{"compound": "Cr3Ba4O10", "space_group": "I4/mmm", "method": "ML-r2SCAN meta-GGA", "interband ε2 (2 eV)": 1.34}
{"compound": "HfO(SeO4)", "space_group": "Pc", "method": "ML-r²SCAN shifted to the HSE06 gap", "refractive index at 589 nm": 1.81}